# Neural-network predictions for possibly hypothetical materials (not simulated directly)

hexagonal Ca₃Zn₂CdS₃O₃ (space group P6₃mc, hexagonal) was studied in ML-r2SCAN meta-GGA, where its maximum energy harvesting figure of merit equals 3.3 GPa.
orthorhombic Mg₂(PO₄)Cl (space group Pna2₁, orthorhombic) was studied in ML-r2SCAN+U and HSE06, where its maximum energy harvesting figure of merit equals 6.1 GPa.
Within ML-r2SCAN meta-GGA, orthorhombic K₂B₃O₄F₃ (space group P2₁2₁2₁, orthorhombic) is found to have a maximum energy harvesting figure of merit of 0.4 GPa.
tetragonal HgGa₂Te₄ (space group I4̄2m, tetragonal) was studied in ML-r2SCAN meta-GGA, where its maximum energy harvesting figure of merit equals 0.1 GPa.
orthorhombic Y₃GaTe₆ (space group Cmc2₁, orthorhombic) was studied in ML-r2SCAN meta-GGA, where its maximum energy harvesting figure of merit equals 0.3 GPa.
trigonal Rb₃Nb₃O₆(BO₃)₂ (space group P31m, trigonal) was studied in ML-r2SCAN meta-GGA, where its maximum energy harvesting figure of merit equals 23.5 GPa.
Within ML-r2SCAN+U and HSE06, tetragonal CuFeTiO₆ (space group P4₂nm, tetragonal) is found to have a maximum energy harvesting figure of merit of 1.1 GPa.
Within ML-r2SCAN meta-GGA, Hf2Ni2AlBi (space group I-42d) is found to have a maximum energy harvesting figure of merit of 0.1 GPa.